ML-r²SCAN gives CrGeBi<sub>4</sub>RhAu (Fm-3m, #225) a predicted E<sub>g</sub> of 0.00 eV.
ML-r²SCAN gives a BaPtV<sub>2</sub>O<sub>8</sub>(20-1) slab (C2/m, #12) a VBM depth below vacuum of 6.58 eV.
ML-HSE06 gives Th<sub>2</sub>ZrMo<sub>6</sub>N<sub>12</sub> (Cmcm, #63) a predicted E<sub>g</sub> of 0.34 eV.
ML-r2SCAN+rVV10 gives Zn<sub>2</sub>BeSe<sub>3</sub> (Imm2, #44) a shear modulus G of 36.8 GPa.
ML-r²SCAN predicts that Ni<sub>2</sub>PtGe<sub>4</sub> (R-3m, #166) has an intraband plasma frequency of 6.00 eV.
ML-r²SCAN predicts that a MgGa<sub>2</sub>SnN<sub>4</sub>(001) slab (I-42m, #121) (from the bulk band edges) has a VBM depth below vacuum of 5.10 eV.
ML-r²SCAN gives MgSiSbP (Cc) (remark: without LO-TO splitting) a top zone-centre optical mode of 446 1/cm.
ML-r2SCAN+rVV10 gives Au<sub>3</sub>Cu<sub>3</sub>P<sub>2</sub>S<sub>8</sub> (Pca2<sub>1</sub>, #29) a Tr(κ<sub>L</sub>)/3 of the isotopically pure material at 300 K (BTE, r2SCAN functional) of 0.59 W/m-K.